Calculated results with some random noise added

We ran approximate HSE06 on Ge on Si's site next to a vacancy of O in α-quartz SiO2 (space group P3221) and found that its ε(0/-1) referenced to the valence band edge is 6.76 eV. We ran approximate HSE06 on N vacancy in sinoite (Si2N2O) (remark: v_N can rearrange into a lower defect; at or just beyond a band edge in HSE06) and found that its transition level above valence band (-2/-3) is 7.03 eV. We ran approximate HSE06 on Sc substituting for Hf in the first coordination shell of a single Sc atom replacing Hf in polar orthorhombic HfO2 and found that its transition level above valence band (0/-2) is 1.72 eV. When the 1NN complex of P on the N sublattice with the Mn-on-Ga substitution in wurtzite GaN (space group P63mc) is calculated with approximate HSE06, the 0/-1 level relative to the VBM is 2.25 eV.